Calculated results with some random noise added

* N2 O1 Si2 [Cmc21, #36], complex of P on the Si site and P on the Si site: approximate DFT-HSE06 pair binding energy for P(Si)^+ + P(Si)^+ ⇌ (P(Si)–P(Si))^2+ (energy released on pairing) -0.75 eV
* beta-Si3N4, N vacancy: approximate DFT-HSE06 (3+/+) defect level above the top of the valence band 0.9 eV
* 2H-WSe2 [P63/mmc, #194], complex of P on the Se site and the Se vacancy: approximate DFT-HSE06 (remark: P_Se–v_Se(-2) has its parts in two layers) (-/2-) defect level above the top of the valence band 1.21 eV
* zircon-type HfSiO4 [I41/amd, #141], migration of the vanadium interstitial, charge state +2, unpaired electrons: 3: approximate DFT-HSE06 energy barrier for migration along [0 0 1] 0.82 eV
* Ga1 Sb1, migration of the Cl interstitial, charge state -1: approximate DFT-r2SCAN migration barrier for 3D percolation 0.81 eV
* bixbyite Sc2O3 [Ia-3, #206], In–vacancy pair moving on the Sc sublattice, charge state -3: approximate DFT-r2SCAN migration barrier for 3D percolation 2.66 eV
* monoclinic ZrO2 [P21/c], Ta on Zr's site next to a vacancy of O: approximate DFT-HSE06 (-/3-) defect level above the top of the valence band 4.8 eV
* MoS2 [P63/mmc], B migration by the interstitial mechanism, bulk 2H, charge +1: approximate DFT-r2SCAN E_m in the (0 0 1) plane 0.83 eV